Estimates, from a fitted model

Columns: ML-estimated thermal conductivity κ [W/mK]; ML-estimated highest phonon frequency [cm⁻¹]
NaH₂ClO [Cmcm] 1.88 2428
MgSiN₂Y₀.₀₀₀₂Yb₀.₀₁₉₈O₀.₀₃ [Pna2₁] 19.6 990
Na₂Mo₉S₁₁ 2.57 442
Er₇Fe₂Te₂ 1.27 189
GdEuO₃ 3.81 572
AgBi3Ge3Mg6S17 0.82 433
RbCaBr₃ 0.85 207
SrAg₂SiSe₄ 0.499 402
LuAgSe₂ 0.95 185
Ga2SiO5 6.5 1087
SrFSnBiS₃ [P4/nmm] 0.75 357
ErTlTe₂ [P4̄2₁m] 0.88 137
TaCu 40.5 204
Co₀.₀₅Cu₀.₉₅O 4.91 578
Sr4ErB3O10 1.56 1335
BeB1.982Se0.018O4 27.6 1333
Cr3Ge2Te6 1.44 259
NaTe₂ 0.77 175
NbAgSe2 [Pm] 2.24 270
Ca3HfSn2O9 3.22 745
SrBa₂Bi₂ 1.08 118
Sc₁.₈₅Yb₀.₁₅Si₂O₇ [C2/m] 7.0 1126
Ba₃SmFeO₆ [R3̄c] 1.58 606
Ba₂TaAlO₆ 4.49 787
Cr₂CdTe₀.₂Se₃.₈ 2.65 289
Eu₂As₂Se₅ 0.94 234
PrBe₃P₃ [P6₃/mmc] 6.1 598
CuHgS2 1.72 322
Cs4CdAs2 [R-3m] 0.65 248
SrPH₅BrClO₄ [Pnma] 1.02 2740
La8Ni18P11 [P-6m2] 10.5 337
K₃Bi₂I₆Cl₃ 0.276 216